Estimated by a model fitted to DFT

formula	theory	work of separation per unit area [J m⁻²]
Gd2BiO2 (001) (I4/mmm) deposited on copper dialuminide (211) (I4/mcm)	estimated r2SCAN+rVV10	2.07
tantalum monoboride (010) (Cmcm) deposited on Pd5B2 (100) (C2/c)	estimated r2SCAN+rVV10	4.49